Estimates for ideal, clean interfaces

Compound	Functional	Remark	W_sep [J m⁻²]
HfTe2 (0001)/Hf3AlN (010)	estimated r2SCAN+rVV10	-	1.9
Co2B (110)/BaMoO4 (101)	estimated r2SCAN+rVV10	this method failed a lab check: work of separation	1.1
interface between Ru (0001) and orthorhombic perovskite-type NaTaO3 (120)	estimated r2SCAN+rVV10	this method failed a lab check: a work of adhesion's change between two substrates	1.2
Ta6S (10-1)/body-centered cubic W (110)	estimated r2SCAN+rVV10	-	4.8
V3Ge (110)/hexagonal Co (10-10)	estimated r2SCAN+rVV10	-	4.6
Immm Nb3B4(001) on Fm-3m LiCl(100)	estimated r2SCAN+rVV10	this method failed a lab check: work of separation	0.5
CoGa3 (001)/MgO (100)	estimated r2SCAN+rVV10	this method failed a lab check: work of separation	0.7
interface between Ta (110) and tungsten carbide-type MoC (10−11)	estimated r2SCAN+rVV10	this method has passed no lab check, and failed one on pairs that react	5.1
Tl (0001)/VP (10-10)	estimated r2SCAN+rVV10	-	1.1
Ce(001) on B-ended ReB2(0001) (rhenium diboride structure)	estimated r2SCAN+rVV10	this method has passed no lab check, and failed one on pairs that react	3.8
ZnO2H2 (001)/Ba2ZrS4 (001)	estimated r2SCAN+rVV10	-	1.3
Gd2BiO2 (001)/TiAl (001)	estimated r2SCAN+rVV10	-	4
interface between Zr (0001) and N-terminated ε-Fe2N-type Ta2N (11−21)	estimated r2SCAN+rVV10	this method has passed no lab check, and failed one on pairs that react	4.3
NaLuS2 (0001)/BeTe (110)	estimated r2SCAN+rVV10	-	0.2
P-6m2 WC(10-10) on P63/mmc Zr2InN(10-10)	estimated r2SCAN+rVV10	-	2.5
CrO2 (100)/RuO2 (110)	estimated r2SCAN+rVV10	-	1.8
Hf2Ge (211)/ScSi (010)	estimated r2SCAN+rVV10	-	2.8
Cmcm CrB(111) on C2/c BiVO4(11-1)	estimated r2SCAN+rVV10	this method failed a lab check: work of separation	1
I-42d CdSnAs2(100) on F-43m AlSb(100)	estimated r2SCAN+rVV10	-	1.5
interface between Ga (010) and Si-terminated A15-type V3Si (111)	estimated r2SCAN+rVV10	this method has passed no lab check, and failed one on pairs that react	2.8
TaNi3 (001)/ZrSiS (001)	estimated r2SCAN+rVV10	-	2
CrN (100)/LiI (100)	estimated r2SCAN+rVV10	-	0.4
P-3m1 La2O2S(01-11) on Amm2 BaTiO3(100)	estimated r2SCAN+rVV10	-	1.6
P-6m2 WC(10-10) on I4/mcm Cr5B3(101)	estimated r2SCAN+rVV10	-	6
I4/mmm Sr4As2O(001) on P63/mmc SrIn2P2(0001)	estimated r2SCAN+rVV10	-	1.1
Ti3AlC2 (0001)/RbLuO2 (0001)	estimated r2SCAN+rVV10	this method failed a lab check: work of separation	0.5
interface between Ru (0001) and CuAl2-type Ni2B (112)	estimated r2SCAN+rVV10	this method has passed no lab check, and failed one on pairs that react	4.7
CuZn(110) on LaOBr(001) (matlockite structure)	estimated r2SCAN+rVV10	this method failed a lab check: a work of adhesion's change between two substrates	0.3
RuB2 (110)/BaO2 (001)	estimated r2SCAN+rVV10	this method failed a lab check: work of separation	2.9
Imm2 Cu2GeTe3(121) on P6/mmm SrAg5(0001)	estimated r2SCAN+rVV10	-	1.4
MgBe2N2 (0001)/GaGeTe (0001)	estimated r2SCAN+rVV10	-	0.3
RuO2 (110)/Ni (111)	estimated r2SCAN+rVV10	-	2.3